{"formula": "Ba3Ta2O8 (barium tantalum oxide)", "sg": "#166", "xc": "ML-r2SCANh", "optical dielectric constant": 3.34}
{"formula": "LiPdPaS3 (lithium palladium protactinium sulfide)", "sg": "#63", "xc": "ML-r2SCAN+rVV10 and HSE06", "optical dielectric constant": 8.6}
{"formula": "In5Fe2Si2AgTe14", "sg": "#46", "xc": "ML-r2SCAN+rVV10 and PBEsol+U", "optical dielectric constant": 11.3}
{"formula": "Tl2Ba2O3", "sg": "R-3m", "xc": "ML-DFT (r2SCAN)", "optical dielectric constant": 5.79}
{"formula": "KNaSi2 (potassium sodium silicide)", "sg": "#142", "xc": "ML-hybrid DFT (HSE06)", "optical dielectric constant": 7.02}
{"formula": "NbSbO5", "sg": "#82", "xc": "ML-DFT (r2SCAN)", "r2SCAN high-frequency relative permittivity": 4.59}
{"formula": "SrMgCo(PO4)2", "sg": "#62", "xc": "ML-hybrid DFT (HSE06)", "optical dielectric constant": 2.77}
{"formula": "In3GaP4", "sg": "P-4m2", "xc": "ML-r2SCAN and r2SCAN+rVV10", "optical dielectric constant": 9.6}
{"formula": "CaHgO2 (calcium mercury oxide)", "sg": "#62", "xc": "ML-DFT (r2SCAN)", "optical dielectric constant": 4.48}
{"formula": "Cs2SnO2 (cesium tin oxide)", "sg": "#2", "xc": "ML-r2SCANh", "optical dielectric constant": 3.56}
{"formula": "Sr3Mn2O7 (strontium manganese oxide)", "sg": "#36", "xc": "ML-r2SCAN+U and PBEsol+U", "optical dielectric constant": 7.11}
{"formula": "Ba3Hf2Sc10O22 (barium hafnium scandium oxide)", "sg": "#137", "xc": "ML-DFT (r2SCAN)", "optical dielectric constant": 4.31}
{"formula": "Rb3AlGa8As2P8", "sg": "#35", "xc": "ML-r2SCAN and r2SCAN+rVV10", "optical dielectric constant": 8.4}
{"formula": "KAlF4 (potassium aluminum fluoride)", "sg": "#11", "xc": "ML-hybrid DFT (HSE06)", "optical dielectric constant": 1.87}
{"formula": "Ag3NbO4 (silver niobium oxide)", "sg": "#215", "xc": "ML-r2SCAN and r2SCAN+rVV10", "optical dielectric constant": 4.38}
{"formula": "YNb(AsO4)2(SeO4)", "sg": "Cc", "xc": "ML-DFT (r2SCAN)", "r2SCAN high-frequency relative permittivity": 3.16}
{"formula": "MgCdTe2 (magnesium cadmium telluride)", "sg": "#156", "xc": "ML-hybrid DFT (HSE06)", "optical dielectric constant": 5.94}
{"formula": "CaTlHg2Cl9 (calcium thallium mercury chloride)", "sg": "#62", "xc": "ML-r2SCAN and r2SCAN+rVV10", "optical dielectric constant": 3.60}
{"formula": "Ag2PbCI2", "sg": "Cmc21", "xc": "ML-r2SCAN and r2SCAN+rVV10", "optical dielectric constant": 6.61}
{"formula": "Y2CdSe4 (yttrium cadmium selenide)", "sg": "#227", "xc": "ML-r2SCAN and r2SCAN+rVV10", "optical dielectric constant": 6.49}
{"formula": "CH6N2O3", "sg": "#60", "xc": "ML-DFT (r2SCAN)", "r2SCAN high-frequency relative permittivity": 2.35}
{"formula": "Be4HgI10 (beryllium mercury iodide)", "sg": "#1", "xc": "ML-r2SCAN and r2SCAN+rVV10", "optical dielectric constant": 3.75}
{"formula": "MoSb2O6(SO4)2", "sg": "#20", "xc": "ML-hybrid DFT (HSE06)", "optical dielectric constant": 3.19}
{"formula": "CsBiF6", "sg": "R-3", "xc": "ML-DFT (r2SCAN)", "optical dielectric constant": 2.17}